Learned estimates of DFT results for materials that may not exist (not first-principles results).

* AgAlS₂(010) surface in C2/c, No. 15: ML-r2SCAN DFT-r2SCAN CH₃ adsorption energy 1.56 eV
* Cr₂Mg₃(301) surface in I4/mmm, No. 139: an ML model of the study of adsorption in HSE06+D4 (starting from r2SCAN's structures) energy change on chlorine adsorption using the HSE06 hybrid functional with Grimme's D4 dispersion -2.31 eV
* TaSiScAlOx glass (Ta:Si:Sc:Al = 55:19:17:9): ML-r2SCAN (remark: a learned potential made the glass) formation energy per atom -3.06 eV per atom
* ZrRu₂Si₂ in I4/mmm, No. 139: ML-r2SCAN estimated band gap E_g 0.00 eV
* Si-Hf-O-N glass (cation ratio Si:Hf = 81:19, N/(N+O) = 0.67): ML-r2SCAN+rVV10 (remark: a learned potential made the glass) mass density 4.31 g/cc
* Mn3GeAs2Pd13Pt2 in P-6m2: ML-r2SCAN ω_p 3.25 eV
* SnZrInGaOx glass (Sn:Zr:In:Ga = 51:27:15:7): ML-r2SCAN (remark: a learned potential made the glass) total dielectric constant (electronic + ionic) 16.4
* film of SrSi on diamond (110): ML-r2SCAN with HSE06 band edges (remark: this method failed a lab check) E_c − E_F at the interface 3.91 eV
* Ba₂Ni₇F₁₈ in P1̄, No. 2: ML-HSE06 ε_inf 2.45
* Bi₂InSe₄Cl(001) surface in C2/m, No. 12, from the bulk band edges: ML-r2SCAN+rVV10 valence band maximum below the vacuum level 6.52 eV
* MnBI₃(110) surface in P2₁/c, No. 14: ML-r2SCAN+rVV10 valence band maximum below the vacuum level 5.79 eV
* Ta₃Hg₃Os₃SeBr₂₅ in C2/m, No. 12: ML-r2SCAN+rVV10 formation energy per atom -0.65 eV per atom